Surrogate-model predictions

estimated r²SCAN+rVV10 gives Pm-3m ZrRu(110) on I41/amd WB(001) a work of separation W_sep of 4.85 J m-2. estimated r²SCAN+rVV10 gives Ia-3 Y2O3(110) on I-43d Bi4Si3O12(110) a work of separation W_sep of 1.54 J m-2. estimated r²SCAN+rVV10 predicts that Cmcm TaB(111) on P63mc Ru7B3(10-10) has a work of separation W_sep of 5.26 J m-2. estimated r²SCAN+rVV10 predicts that cubic NbC (100) on an orthorhombic FeAl6 (001) substrate has a work of separation W_sep of 2.02 J m-2. estimated r²SCAN+rVV10 predicts that hexagonal MgB2 (10-10) on a rhombohedral KNdTe2 (0001) substrate (remark: this method failed a lab check: work of separation) has a work of separation W_sep of 0.41 J m-2. estimated r²SCAN+rVV10 predicts that hexagonal Ru (10-11) on a hexagonal ZrB2 (0001) substrate has a work of separation W_sep of 5.64 J m-2. estimated r²SCAN+rVV10 predicts that cubic YMg (111) on a C15 NdMg2 (111) substrate has a work of separation W_sep of 1.87 J m-2. estimated r²SCAN+rVV10 gives hexagonal BN (0001) on an orthorhombic InGaN2 (010) [wurtzite (10-10)] substrate a work of separation W_sep of 0.61 J m-2. estimated r²SCAN+rVV10 predicts that fcc Rh (111) on an orthorhombic Y3GaO6 (110) substrate (remark: this method failed a lab check: work of separation) has a work of separation W_sep of 1.33 J m-2. estimated r²SCAN+rVV10 predicts that β-Mo2N (101) on a hexagonal Re (10-10) substrate has a work of separation W_sep of 6.25 J m-2. estimated r²SCAN+rVV10 predicts that Pm-3m ZrRh3(100) on Pnma CaZrO3(010) (remark: this method failed a lab check: work of separation) has a work of separation W_sep of 2.54 J m-2. estimated r²SCAN+rVV10 predicts that tetragonal MoSi2 (101) on a rock-salt PaN (111) substrate has a work of separation W_sep of 3.92 J m-2. estimated r²SCAN+rVV10 gives Na (110) on Co2Si-structured Ni2Si (210) (remark: this method has passed no lab check, and failed one on pairs that react) a work of separation W_sep of 1.54 J m-2. estimated r²SCAN+rVV10 gives orthorhombic CrB (010) on a hexagonal TiB2 (10-12) substrate a work of separation W_sep of 4.35 J m-2. estimated r²SCAN+rVV10 predicts that Al (111) on HfO2 (001) (baddeleyite type) (remark: this method failed a lab check: a work of adhesion's change between two substrates) has a work of separation W_sep of 1.28 J m-2. estimated r²SCAN+rVV10 gives cubic TmAu (110) on an orthorhombic Si2N2O (100) substrate (remark: this method failed a lab check: work of separation) a work of separation W_sep of 3.15 J m-2. estimated r²SCAN+rVV10 gives TaN (10-10) (P-6m2) on a tetragonal CuAlSe2 (103) substrate (remark: this method failed a lab check: work of separation) a work of separation W_sep of 0.57 J m-2. estimated r²SCAN+rVV10 gives Pm-3m ErMg(110) on F-43m TiNiSn(110) (remark: this method failed a lab check: work of separation) a work of separation W_sep of 2.91 J m-2. estimated r²SCAN+rVV10 gives TiO2 (112) (I41/amd) on a M'-GdTaO4 (001) substrate a work of separation W_sep of 2.03 J m-2. estimated r²SCAN+rVV10 predicts that Al3Sc (111) on fluorite-structured PbF2 (110) (remark: this method failed a lab check: a work of adhesion's change between two substrates) has a work of separation W_sep of 0.92 J m-2. estimated r²SCAN+rVV10 predicts that Ce (001) on anti-anatase-structured Mo2N (001) (remark: this method has passed no lab check, and failed one on pairs that react) has a work of separation W_sep of 3.09 J m-2. estimated r²SCAN+rVV10 predicts that hexagonal Ti2GaC (0001) on a monoclinic As2Te3 (100) substrate (remark: this method failed a lab check: work of separation) has a work of separation W_sep of 3.29 J m-2. estimated r²SCAN+rVV10 predicts that cubic LaPb3 (110) on a cubic ScPdSb (110) substrate (remark: this method failed a lab check: work of separation) has a work of separation W_sep of 1.53 J m-2. estimated r²SCAN+rVV10 predicts that tetragonal Pr2O2Te (101) on a monoclinic GdNbO4 (010) substrate has a work of separation W_sep of 0.71 J m-2.